Hf2VC3 in C2/m by ML-r2SCAN meta-GGA → ρ(300 K) 47 uOhm cm
YAl3 in R-3m by ML-DFT (PBEsol) → ρ(300 K) 18.5 uOhm cm
Hf2Au in I4/mcm by ML-r2SCAN meta-GGA → ρ(300 K) 74 uOhm cm
MgZr2Au in P4mm by ML-r2SCAN meta-GGA → ρ(300 K) 27.6 uOhm cm
Zr5TiNiHg3Mo4 in P-1 by ML-r2SCAN meta-GGA → ρ(300 K) 74 uOhm cm
DyTmIn2Pd2 in P-6m2 by ML-r2SCAN meta-GGA → ρ(300 K) 31.6 uOhm cm
Hf2GeZrTe2 in P-4m2 by ML-r2SCAN meta-GGA → ρ(300 K) 23.5 uOhm cm
Ca2Pt3Ge in R-3m by ML-r2SCAN meta-GGA → ρ(300 K) 17.0 uOhm cm
Bi2NiO6 in Pbcn by ML-r2SCAN meta-GGA → ρ(300 K) 56 uOhm cm
Al4Ga2B7 in Aem2 by ML-r2SCAN meta-GGA → ρ(300 K) 8.8 uOhm cm
MgHf4Ni5 in I4/m by ML-r2SCAN meta-GGA → ρ(300 K) 35.1 uOhm cm
Er8AlNi12Pb3 in R3m by ML-DFT (PBEsol) → ρ(300 K) 69 uOhm cm
Ni5P3Ir6Ru3 in Cmmm by ML-r2SCAN meta-GGA → ρ(300 K) 33.9 uOhm cm
Al3Sn4Pt9 in P2/m by ML-r2SCAN meta-GGA → ρ(300 K) 22.6 uOhm cm
HfSn2 in P6/mmm by ML-r2SCAN meta-GGA → ρ(300 K) 22.6 uOhm cm
HfTaCP in P-6m2 by ML-r2SCAN meta-GGA → ρ(300 K) 19.4 uOhm cm
Sm3TiN4 in Pm-3m by ML-DFT (PBEsol) → ρ(300 K) 39.7 uOhm cm
Mg3RhGa3 in C2/m by ML-r2SCAN meta-GGA → ρ(300 K) 24.2 uOhm cm
TaNb3Fe8Se16 in Pmn21 by ML-DFT (PBEsol) → ρ(300 K) 241 uOhm cm
Nd3Dy3In2Ga2Te2 in Immm by ML-DFT (PBEsol) → ρ(300 K) 70 uOhm cm
Ni4AuP3 in P21/m by ML-DFT (PBEsol) → ρ(300 K) 29.9 uOhm cm
Hf5Al2N3 in R-3m by ML-r2SCAN meta-GGA → ρ(300 K) 38.7 uOhm cm
Tm5As3 in P-31c by ML-r2SCAN meta-GGA → ρ(300 K) 92 uOhm cm
Ta2Si in I4/mcm by ML-r2SCAN meta-GGA → ρ(300 K) 37.5 uOhm cm
Eu4H9 in I4/mmm by ML-r2SCAN meta-GGA → ρ(300 K) 48 uOhm cm
La3HoZr5Al9Ga3 in P4/mmm by ML-r2SCAN meta-GGA → ρ(300 K) 49 uOhm cm
CoGa3Sb8 in R-3m by ML-r2SCAN meta-GGA → ρ(300 K) 44.0 uOhm cm
FePd2SnAs in P21/m by ML-r2SCAN meta-GGA → ρ(300 K) 53 uOhm cm
CaSc2Si2 in P-3m1 by ML-r2SCAN meta-GGA → ρ(300 K) 66 uOhm cm
Fe3Pt12Zn in P4/mmm by ML-r2SCAN meta-GGA → ρ(300 K) 20.9 uOhm cm
BaThZr4 in P6/mmm by ML-r2SCAN meta-GGA → ρ(300 K) 79 uOhm cm
Li3VCo6Rh6 in P3m1 by ML-r2SCAN meta-GGA → ρ(300 K) 19.5 uOhm cm